# Values estimated by a neural network for known or invented materials (not calculations)

ML-r²SCAN run on K2HfMoO6 [Fm-3m] finished: m_e* = 0.59 m₀
ML-r²SCAN run on LaGdAl₂O₆ [Cm, monoclinic] finished: m_e* = 3.8 m₀
ML-r²SCAN+rVV10 run on Se7H12O10SZn [P1] finished: m_e* = 2.18 m₀
ML-HSE06 with spin-orbit coupling where it matters, over all directions run on Ra₂Al₂V₄ZnO₁₆ [Pnma, orthorhombic] finished: m_e* = 7.7 m₀
ML-r²SCAN+rVV10 run on SrMn₂Al₄Ga₂Te₁₀O₂ [C2, monoclinic] finished: m_e* = 0.82 m₀
ML-r²SCAN run on CaV2HgBiO8 [P4/mnc] finished: m_e* = 4.1 m₀
ML-r²SCAN run on CaPuF₆ [Fm3̄m, cubic] finished: m_e* = 19.9 m₀
ML-r²SCAN+rVV10 run on Na₂LaScTe₄ [P2/m, monoclinic] finished: m_e* = 0.68 m₀
ML-r²SCAN run on Si₂Bi₂Te₂PbS₄ [Cm, monoclinic] finished: m_e* = 0.33 m₀
ML-r²SCAN+U run on MgV2O2F6 [P1] finished: m_e* = 9.0 m₀
ML-r²SCAN+rVV10 run on Zn₅In₂Te₈ [C2, monoclinic] finished: m_e* = 0.170 m₀
ML-r²SCAN+rVV10 run on InTeF [P2₁/m, monoclinic] finished: m_e* = 0.32 m₀
ML-r²SCAN+rVV10 run on Na₂CdSnSe₄ [C2, monoclinic] finished: m_e* = 0.268 m₀
ML-r²SCAN+rVV10 run on C₁₄I₈Fe₂N₆O [Imm2, orthorhombic] finished: m_e* = 5.2 m₀
ML-r²SCAN+U run on Mg₂CrSn₃Ge₂O₁₁ [P1, triclinic] finished: m_e* = 0.94 m₀
ML-r²SCAN run on NaHg₂GeB₃O₈ [Pna2₁, orthorhombic] finished: m_e* = 1.05 m₀